Estimates, from a fitted model

For each compound: ML-estimated modulus of rigidity [GPa]; ML-estimated linear expansion coefficient [10⁻⁶/K]; ML-estimated bulk modulus [GPa]; ML-estimated volume per atom [Å³ per atom]; ML-estimated hardness [GPa]
TaBN4 (space group I4_1/amd, #141), 175 4.9 307 8.6 26.1
CaMn(SiTe3)2, 14.3 13.6 30.6 30 1.71
Mn0.976Fe0.011Sr0.003Mg0.001CO3, 47.2 12.7 111 10.3 2.39
ZnHCl3, 7.0 25.6 13.3 22 0.92
CoSF, 43.0 13.0 77 13.7 5.5
Fe0.25Os0.75, 221 6.7 347 13.4 6.3
SmGdGa2O6, 77 9.1 169 12.0 9.7
Ca0.12Mn2.43Al1.98Zn0.235Fe0.235Si3O12 (space group Ia-3d), 96 5.9 178 9.8 14.0